According to ML-r2SCAN and r2SCAN+rVV10, Sb2S3 [P21/c] has an electronic dielectric constant of 7.96. According to ML-r2SCAN, Rb2AlF5 [P4/mmm] has an ε_∞ (r2SCAN) of 1.90. According to ML-HSE06, Hf₂O(AsO₄)₂ [C2/m] has an electronic dielectric constant of 3.14. At the ML-r2SCAN level, Zn₈TeO₇ [F4̄3m] shows an ε_∞ (r2SCAN) of 5.36. According to ML-r2SCAN, Gd2Zn7Te2Se8 [R-3] has an ε_∞ (r2SCAN) of 7.10. According to ML-HSE06, ScInW₂O₈ [P3̄m1] has an electronic dielectric constant of 3.29. At the ML-r2SCAN and r2SCAN+rVV10 level, Ag₂S₂O₇ [P1̄] shows an electronic dielectric constant of 3.02. According to ML-r2SCAN, KTl₂TaSe₄ [I4̄2m] has an ε_∞ (r2SCAN) of 6.10. According to ML-HSE06, Cs2NaEuF6 [Fm-3m] has an electronic dielectric constant of 2.14. At the ML-HSE06 level, AgIn₅S₈ [P4̄2m] shows an electronic dielectric constant of 5.49. At the ML-HSE06, on the structure from r2SCAN+U level, GeV4O10 [P-1] shows an electronic dielectric constant of 6.07. At the ML-HSE06 level, TlYO₂(O₂) [Cm] shows an electronic dielectric constant of 4.48.